Rough figures, taken from calculations and perturbed at random.

The approximate r2SCAN energy relative to the main interface site (in place of P, in the sixth atomic layer of InP) for O incorporated on As or P sites at the In0.5Ga0.5As/InP(001) heterojunction interface (1.43×10¹⁴ cm⁻²) is about 0.0 eV.
Using approximate HSE06, we find that the binding energy (positive if they attract) (between neutral defects) for Ga on Sn's site next to N on O's site in rutile SnO2 (P42/mnm) is about -0.4 eV.
Note on a Zr_Al-Si_Al pair in α-Al2O3: metastable transition level above valence band (+2/+1) with approximate r2SCAN is 4.69 eV.
The hole barrier for InSe(0001) (P63/mmc) covered by Er(0001) (remark: this method failed a lab check: a barrier's change between two metals on one substrate; 4f levels left out), according to approximate r2SCAN+rVV10 with HSE06 band edges, is -0.1 eV.
The value we adopt for the approximate r2SCAN segregation energy (from the interior of Al0.25Ga0.75As) of In in place of Al or Ga at the interface of Al0.25Ga0.75As on GaAs(001) (0.78×10¹⁴ per cm²) is about 0.04 eV.
For reference, the approximate HSE06 metastable transition level below conduction band (+1/0) for a V_O-N_O pair in theta-Al2O3 is about 2.87 eV.
Method: approximate r2SCAN+rVV10 with HSE06 band edges; property: electron barrier; structure: Ca4As2O(001) covered by LaMg2(100) (remark: this method failed a lab check: a barrier's change between two metals on one substrate); value: about 0.12 eV.
[approximate HSE06] The migration barrier (in all three dimensions) for Mn_i diffusion in AlAs (+2 charge state, unpaired electrons: 5) is 0.55 eV.
Using approximate r2SCAN, we find that the upper bound on the migration barrier (in all three dimensions) for Cr_i diffusion in polar orthorhombic HfO2 (Pca21, #29, neutral, unpaired electrons: 2) (remark: If the spin changes on the way, to 4 unpaired electrons, the barrier in r2SCAN could be as low as 1.75 eV; If the spin changes on the way, to 4 unpaired electrons, the barrier in HSE06 could be as low as 1.60 eV) is 3.46 eV.
The table lists the approximate HSE06 binding energy (positive if they attract) (Si_B(+1) + Si_B(+1) + 2 e⁻ → Si_B–Si_B(0)) for a Si_B-Si_B pair in cubic BAs as about 0.18 eV.
In this work, the migration barrier (in all three dimensions) for diffusion of ruthenium-site aluminum via ruthenium vacancies in Ru at the approximate r2SCAN level is 2.24 eV.
The approximate r2SCAN+rVV10 with HSE06 band edges valence offset (film less substrate) for GaAs(110)/MgAl2O4(110) is 3.62 eV.
The approximate HSE06 segregation energy (from the interior of Ge) for Si0.5Ge0.5 on Ge(001) with a substitutional S impurity (Ge or Si site) at the interface (1.55×10¹⁴ cm⁻²) (remark: the alloy is an ordered stand-in) is -0.20 eV.
Going by approximate r2SCAN, the migration barrier (in all three dimensions) for diffusion of cobalt-site copper via cobalt vacancies in hcp Co (P63/mmc, #194) should be about 1.1 eV.
The approximate r2SCAN data give the top of the highest hop in which the guest moves for diffusion of tantalum-site nickel via tantalum vacancies in bcc Ta (Im-3m, #229) as about 1.02 eV.
